# Properties predicted by machine learning (not calculations)

AlZn4Mg3 (P4/mmm) was studied in ML-r2SCAN meta-GGA (remark: probably metallic, and in good metals electrons carry most of the heat), where its amorphous limit of the lattice thermal conductivity equals 0.78 W m-1 K-1.
Y2RhAuC (P4/mmm) was studied in ML-r2SCAN meta-GGA (remark: probably metallic, and in good metals electrons carry most of the heat), where its amorphous limit of the lattice thermal conductivity equals 0.79 W m-1 K-1.
Within ML-r2SCAN meta-GGA, AlGaAu2Ca (P4mm) (remark: probably metallic, and in good metals electrons carry most of the heat) is found to have an amorphous limit of the lattice thermal conductivity of 0.50 W m-1 K-1.
Within ML-r2SCAN meta-GGA, Hf2AgAu (P4mm) (remark: probably metallic, and in good metals electrons carry most of the heat) is found to have an amorphous limit of the lattice thermal conductivity of 0.63 W m-1 K-1.
Within ML-r2SCAN meta-GGA, Fe17Ga4V8Al4Nb4Ta3 (I4/mmm) (remark: probably metallic, and in good metals electrons carry most of the heat) is found to have an amorphous limit of the lattice thermal conductivity of 1.3 W m-1 K-1.
Within ML-r2SCAN meta-GGA, Au2AgAs4 (R-3m) (remark: probably metallic, and in good metals electrons carry most of the heat) is found to have an amorphous limit of the lattice thermal conductivity of 0.44 W m-1 K-1.
Cs2Sr2BeBr8 (Pnma) was studied in ML-r2SCAN+rVV10, where its amorphous limit of the lattice thermal conductivity equals 0.29 W m-1 K-1.
Y2Ru3Zn (R-3m) was studied in ML-r2SCAN meta-GGA (remark: probably metallic, and in good metals electrons carry most of the heat), where its amorphous limit of the lattice thermal conductivity equals 0.75 W m-1 K-1.
Ba2Zn6BiAu9 (P6/mmm) was studied in ML-r2SCAN meta-GGA (remark: probably metallic, and in good metals electrons carry most of the heat), where its amorphous limit of the lattice thermal conductivity equals 0.43 W m-1 K-1.
Within ML-r2SCAN+rVV10, SrBiAgTe2Se (P1) is found to have an amorphous limit of the lattice thermal conductivity of 0.35 W m-1 K-1.
TiV2Al (P4/mmm) was studied in ML-r2SCAN meta-GGA (remark: probably metallic, and in good metals electrons carry most of the heat), where its amorphous limit of the lattice thermal conductivity equals 1.3 W m-1 K-1.
Within ML-r2SCAN meta-GGA, L21 InCu2Ho (remark: probably metallic, and in good metals electrons carry most of the heat) is found to have an amorphous limit of the lattice thermal conductivity of 0.69 W m-1 K-1.